Machine-learning estimates, not calculations

ML-estimated r2SCAN+rVV10 predicts that R-3c InF3(0001)/P-3m1 Ho2O2Se(0001) has a separation work of 1.09 J m⁻². ML-estimated r2SCAN+rVV10 predicts that Fd-3m Pd13Te3(111)/P-3m1 CaMg2Sb2(0001) (remark: this method failed a lab check: work of separation) has a separation work of 2.46 J m⁻². ML-estimated r2SCAN+rVV10 predicts that P6/mmm YGa2(0001)/Fm-3m Rh(110) has a separation work of 4.1 J m⁻². ML-estimated r2SCAN+rVV10 predicts that R-3m Sb(0001)/I4/mcm Ir3Si(001) has a separation work of 2.5 J m⁻². ML-estimated r2SCAN+rVV10 predicts that P4/nmm BaZrN2(001) on Fm-3m PbTe(100) has a separation work of 0.58 J m⁻². ML-estimated r2SCAN+rVV10 gives Fm-3m Th(111)/C2/c Ta6S(100) a separation work of 2.94 J m⁻². ML-estimated r2SCAN+rVV10 gives P-62m Pd2Si(0001)/R-3m Al4C3(0001) (remark: this method failed a lab check: work of separation) a separation work of 2.01 J m⁻². ML-estimated r2SCAN+rVV10 gives I41md NbP(101)/Cmcm CaTi2O4(001) a separation work of 2.12 J m⁻². ML-estimated r2SCAN+rVV10 predicts that Re(0001)/V-ended V3Si(001) (remark: this method has passed no lab check, and failed one on pairs that react) has an ideal work of separation (W_sep) of 4.87 J m⁻². ML-estimated r2SCAN+rVV10 predicts that Fm-3m Al(100)/R-3m SnSb2Te4(0001) (remark: this method failed a lab check: work of separation) has a separation work of 0.53 J m⁻². ML-estimated r2SCAN+rVV10 gives I41/amd Sn(110)/Imm2 SrSi6N8(110) (remark: this method failed a lab check: work of separation) a separation work of 1.6 J m⁻². ML-estimated r2SCAN+rVV10 predicts that F-43m GaAs(100) on Pbam Bi2Al4O9(001) has a separation work of 1.05 J m⁻². ML-estimated r2SCAN+rVV10 predicts that Fm-3m Au(100)/F-43m InP(100) (remark: this method failed a lab check: work of separation) has a separation work of 2.11 J m⁻². ML-estimated r2SCAN+rVV10 gives Fd-3m HfW2(111)/Fm-3m Pt(111) a separation work of 6.26 J m⁻². ML-estimated r2SCAN+rVV10 gives F-43m BP(110)/F-43m ScPdSb(110) a separation work of 1.88 J m⁻². ML-estimated r2SCAN+rVV10 predicts that P4/mmm MnGa(001) on I4/mmm TiH2(101) has a separation work of 2.93 J m⁻².